rhombohedral Li4 P2 Sr1 (R-3m, #166), zinc dopant on a lithium site by ML-HSE06 (remark: further charges may be stable) → transition level above valence band (0/-1) 1.62 eV
trigonal Cs2 Ge2 Hf1 O8 (P31, #144), interstitial oxygen by ML-r2SCAN with HSE06 band edges (remark: further charges may be stable) → transition level above valence band (0/-1) 2.43 eV
monoclinic Ag1 Al1 Ge2 O6 (C2/c, #15), carbon dopant on an oxygen site by ML-r2SCAN with HSE06 band edges (remark: further charges may be stable) → transition level above valence band (0/-1) 1.98 eV
tetragonal As2 Si1 Zn1 (I-42d, #122), aluminum dopant on a silicon site by ML-r2SCAN with HSE06 band edges (remark: further charges may be stable) → transition level above valence band (0/-1) 0.03 eV
orthorhombic Ga1 Li1 S1 Se1 (I212121, #24), missing selenium atom by ML-HSE06 (remark: further charges may be stable) → transition level above valence band (0/-1) 2.82 eV
rhombohedral B1 In1 O3 (R-3c, #167), nitrogen dopant on an oxygen site by ML-r2SCAN with HSE06 band edges (remark: further charges may be stable) → transition level above valence band (0/-1) 2.90 eV
orthorhombic Ir2 Se3 (Pbcn, #60), interstitial iridium by ML-HSE06 (remark: further charges may be stable) → transition level above valence band (0/-1) 0.82 eV
tetragonal Al1 Cu2 In1 Se4 (I-4, #82), missing copper atom by ML-r2SCAN+rVV10 with HSE06 band edges (remark: further charges may be stable) → transition level above valence band (0/-1) 0.05 eV
monoclinic Ag1 Er1 S1 Se1 (Cc, #9), missing sulfur atom by ML-r2SCAN with HSE06 band edges (remark: further charges may be stable; 4f levels left out) → transition level above valence band (0/-1) 2.04 eV
BaAl2Se4 (P21), interstitial Se by ML-DD-RSH-CAM (remark: further charges may be stable) → transition level above valence band (0/-1) 2.69 eV
YMoN3 (P21/m), Y vacancy by ML-DD-RSH-CAM (remark: further charges may be stable) → transition level above valence band (0/-1) 1.52 eV
orthorhombic Ru2 Si3 (Pbcn, #60), aluminum dopant on a silicon site by ML-r2SCAN with HSE06 band edges (remark: further charges may be stable) → transition level above valence band (0/-1) 0.00 eV
tetragonal S3 Sr1 (P-421m, #113), chlorine dopant on a sulfur site by ML-HSE06 (remark: further charges may be stable) → transition level above valence band (0/-1) 1.21 eV
Cd3ZnTe4 (I-42m), N on Te's site by ML-HSE06 (remark: further charges may be stable) → transition level above valence band (0/-1) 0.05 eV
orthorhombic Ba1 In2 Se4 (Fddd, #70), missing selenium atom by ML-r2SCAN+rVV10 with HSE06 band edges (remark: further charges may be stable) → transition level above valence band (0/-1) 2.47 eV
triclinic Al17 N3 O21 (P1, #1), titanium dopant on an aluminum site by ML-r2SCAN with HSE06 band edges (remark: further charges may be stable) → transition level above valence band (0/-1) 5.50 eV
monoclinic As2 S1 Se2 (C2/m, #12), gold dopant on an arsenic site by ML-r2SCAN+rVV10 with HSE06 band edges (remark: further charges may be stable) → transition level above valence band (0/-1) 0.38 eV
BaF2 (Pnma), O on F's site by ML-r2SCAN with HSE06 band edges (remark: further charges may be stable) → transition level above valence band (0/-1) 4.23 eV
orthorhombic Cd1 Cs1 Er1 Te3 (Cmcm, #63), magnesium dopant on an erbium site by ML-HSE06 (remark: further charges may be stable; 4f levels left out) → transition level above valence band (0/-1) 0.24 eV
tetragonal Hf1 O4 Ti1 (I41/a, #88), iron dopant on a hafnium site by ML-HSE06 (remark: further charges may be stable) → transition level above valence band (0/-1) 0.65 eV
tetragonal Ag1 As2 In3 Se2 (P-4m2, #115), missing selenium atom by ML-r2SCAN with HSE06 band edges (remark: further charges may be stable) → transition level above valence band (0/-1) 0.57 eV
tetragonal P2 Sn1 Zn1 (I-42d, #122), chromium dopant on a tin site by ML-HSE06 (remark: further charges may be stable) → transition level above valence band (0/-1) 0.66 eV
monoclinic Be7 Mg3 Te12 Zn2 (C2/c, #15), carbon dopant on a tellurium site by ML-HSE06 (remark: further charges may be stable) → transition level above valence band (0/-1) 0.32 eV
cubic Mg4 N12 P6 S1 (I-43m, #217), carbon dopant on a nitrogen site by ML-r2SCAN with HSE06 band edges (remark: further charges may be stable) → transition level above valence band (0/-1) 2.71 eV
rhombohedral F1 S1 Sm1 (R-3m, #166), interstitial sulfur by ML-r2SCAN with HSE06 band edges (remark: further charges may be stable; 4f levels left out) → transition level above valence band (0/-1) 2.29 eV
hexagonal Al1 Gd3 Mn1 S7 (P63, #173), nitrogen dopant on a gadolinium site by ML-HSE06 (remark: further charges may be stable) → transition level above valence band (0/-1) 1.19 eV
orthorhombic Ca1 Cu1 N1 (Pnma, #62), copper-on-calcium antisite defect by ML-HSE06 (remark: further charges may be stable) → transition level above valence band (0/-1) 0.35 eV
orthorhombic Bi2SiO5 (Cmc21, #36), nitrogen dopant on an oxygen site by ML-r2SCAN with HSE06 band edges (remark: further charges may be stable) → transition level above valence band (0/-1) 1.44 eV
monoclinic Se2 Te1 Zn3 (Cc, #9), lithium dopant on a zinc site by ML-r2SCAN+rVV10 with HSE06 band edges (remark: further charges may be stable) → transition level above valence band (0/-1) 0.07 eV
Be2SnSiSb4 (I-4), Sb vacancy by ML-r2SCAN with HSE06 band edges (remark: further charges may be stable) → transition level above valence band (0/-1) 0.37 eV
triclinic F1 Mo4 O16 Y3 (P-1, #2), oxygen-on-fluorine antisite defect by ML-r2SCAN with HSE06 band edges (remark: further charges may be stable) → transition level above valence band (0/-1) 2.11 eV